1. H4O12P3TaTh2 (space group I4/m, no. 87): ML-r²SCAN+rVV10 B0 76 GPa
2. strontium hexafluorozirconate (space group R-3m, no. 166): ML-DFT-HSE06 ion-clamped dielectric constant 2.3
3. B2Nd3Ni7 (space group R-3m, no. 166): ML-DFT-r2SCAN bulk resistivity at room temperature 38 μΩ·cm
4. C10H8O3 (space group P-1, no. 2): ML-r²SCAN+rVV10 CBM effective mass 5 mₑ
5. MgNi3O4 (space group Ama2, no. 40): ML-PBEsol+U ε(0) 12
6. Co3Lu2Si5(111) (space group C2/c, no. 15): ML-RPBE energy of hydrogen adsorption with the revised Perdew–Burke–Ernzerhof (RPBE) functional -0.5 eV
7. YSn3 deposited on CdSe(0001): ML-DFT-r2SCAN areal energy density of the interface -0.7 J m-2
8. Cd0.75Zn0.25Se/Mg0.875Cd0.125Se interface on a (001) InP substrate: ML-HSE06 with spin–orbit coupling (remark: this method failed a lab check) VBO (Zn0.25Cd0.75Se − Cd0.125Mg0.875Se) 0.7 eV
9. a-Hf-Lu-O-N (cation ratio Hf:Lu = 93:7, N/(N+O) = 0.5): ML-r²SCAN+rVV10 (remark: a learned potential made the glass) ρ 10.1 g/cm³
10. Zr3Ge2As (space group I-4m2), Zr and As on each other's sites, charge: 0: ML-DFT-r2SCAN ΔE for site exchange of a nearby atom pair 4.5 eV
11. MgZnI4 (space group P-43n), temperature: 300: ML-DFT-r2SCAN direction-averaged phonon thermal conductivity of the isotopically pure crystal at 300 K from the Boltzmann transport equation with r2SCAN 0.4 W/mK
12. amorphous Ti0.7Sc0.3O1.85 on monolayer MoSe2: ML-r²SCAN with hybrid band edges (remark: a learned potential made the glass; this method failed a lab check) conduction band offset (Ti0.7Sc0.3O1.85 relative to MoSe2) 0.5 eV